## monoclinic Mg₂Nb₂O₇ (magnesium niobium oxide) (C2/m)
ML-r²SCAN+U results
estimated gap slope with log volume: -0.1 eV

## triclinic TlBi₂Cl₇ (thallium bismuth chloride) (P-1)
ML-r²SCAN+rVV10 results
estimated gap slope with log volume: 1.2 eV